Rough figures, taken from calculations and perturbed at random.

Q: What is the approximate r2SCAN+rVV10 ideal work of separation (W_sep) for ScB2(10-11) on SiGe(110) (remark: this method failed a lab check: work of separation)? A: 2.71 J/m².
For reference, the approximate r²SCAN migration energy barrier Em parallel to the (-1 0 2) plane for Ca_i migration in ZrO2 (P21/c, monoclinic, charge state +2) is 1.88 eV.
The ΔE for solute transfer (bulk In0.5Ga0.5P → bulk In0.5Al0.5P) obtained with approximate r²SCAN for substitutional Zn on the Al, Ga or In site at the In0.5Al0.5P/In0.5Ga0.5P(001) heterointerface (sheet concentration of 1.55×10¹⁴ atoms/cm²) is about 0.2 eV.
Based on approximate HSE06 + SOC, the conduction band offset ΔEc (positive if lower in In0.3125Ga0.6875As0.375P0.625) for In0.3125Ga0.6875As0.375P0.625/Al0.0625Ga0.9375As on GaAs(001) is estimated at -0.07 eV.
The approximate r2SCAN+rVV10 with HSE06 band edges value of the conduction band offset ΔEc (positive if lower in SiO2) for the ZnWO4(010)/SiO2(001) (I-42d) interface is about -3.75 eV.
The 3D migration energy Em (upper bound) for Zr_i migration in HfSiO4 (I41/amd, zircon-type, charge state +4), according to approximate r²SCAN, is about 1.94 eV.
In this work, the vacancy formation energy (VFE) for migration of the Mg_Cu–V_Cu pair in Cu at the approximate r²SCAN level is about 1.08 eV.
For a system consisting of substitutional P on the N site at the Al0.25Ga0.75N/GaN(0001) interface (sheet concentration of 0.71×10¹⁴ atoms/cm²), the approximate r²SCAN ΔE_seg (GaN bulk → interface) is about 0.04 eV.
If approximate r²SCAN is used for Y on Ti's site next to Y on Ti's site in anatase TiO2 (I41/amd), the resulting (2-/-) thermodynamic transition level above the valence band edge is 0.39 eV.
For interstitial hydrogen at the interface of Si0.5Ge0.5 grown on (111)-oriented silicon (sheet concentration of 0.65×10¹⁴ atoms/cm²) (remark: the alloy is an ordered stand-in), approximate r²SCAN gives the energy of segregation from the silicon interior to the interface as 0.04 eV.
Question: For H migration by the interstitial mechanism in SnO2 (P42/mnm, rutile, charge +1), what is the 3D migration energy Em (upper bound) in approximate r²SCAN? Answer: 0.91 eV.
